Note: every value here is a machine-learned estimate of the named method's result; none was calculated or measured. Some random noise has been added.

As for a vacancy decorated with one Si and three Al on adjacent substitutional sites in germanium, the overall cluster binding energy (all species neutral, positive when more stable than the fully separated parts) with ML-HSE06 comes out at about 1.3 eV.
The pairing energy (isolated neutral defects minus neutral pair, positive if bound) obtained with ML-HSE06 for the Li-on-Ge substitution adjacent to the W_i defect in germanium is 2.4 eV.
For the pair dissociation energy (energy needed to split the neutral pair into isolated neutral defects) for substitutional La and a vacancy side by side in Si, the ML-HSE06 value is 3.4 eV.
ML-HSE06 predicts the incremental binding energy (separate cluster and interstitial minus the combined complex, all neutral) for an extra Fe atom between lattice sites trapped by a single N4V defect in Ge (Fd-3m) to be about 1.0 eV.
The defect-pair binding energy (all species neutral, positive for attraction) that ML-HSE06 assigns to Sn at a site normally held by Ge with the Zr_i defect as its nearest neighbour in Ge (Fd-3m) is 0.4 eV.
The binding energy (drop in energy from two distant neutral defects to one neutral pair) that ML-HSE06 assigns to the defect formed when a single vacancy captures interstitial Nb in silicon is 3.3 eV.
ML-HSE06 puts the total binding energy (energy released on assembling the neutral cluster from isolated neutral defects) for the vacancy-dopant cluster TeNV in germanium at about 4.3 eV.
For the Ti_i defect and the F_Ge substitutional defect side by side in germanium, the neutral binding energy (referenced to the two isolated neutral defects, positive if pairing is favoured) expected from ML-HSE06 is about 2.6 eV.
The ML-HSE06 result for the pairing energy (isolated neutral defects minus neutral pair, positive if bound) of a complex of substitutional Al and one S atom in an interstitial position at nearest-neighbour separation in germanium is 0.5 eV.
For a defect pair in germanium with substitutional W next to substitutional W, the defect-pair binding energy (all species neutral, positive for attraction) at the ML-HSE06 level of theory is 1.3 eV.
Note on the defect formed when a vacancy left by a missing Ge atom captures Li at an interstitial site in SiGe, ordered as zinc blende (the real alloy is random): pair binding strength (energy by which the neutral pair lies below its separate neutral constituents) with ML-HSE06 is 0.6 eV.
Applied to the Li-on-Si substitution as a nearest neighbour of substitutional Ru on the Si site in SiGe, ML-HSE06 gives the association energy (energy released on pairing, with all species neutral) as 0.48 eV.
